These calculated values have been blurred a little, so none is exact

| compound | case | functional | remark | equilibrium binding energy at the host's own trapped hole's level [eV] |
|---|---|---|---|---|
| baddeleyite-type HfO2 | Ti on the Hf sublattice immediately neighbouring a single N atom replacing O | approximate HSE06 | the host may rearrange around N_O–Ti_Hf(+5); the host may rearrange around N_O(+6); N_O(+6) may not be converged | 0.87 |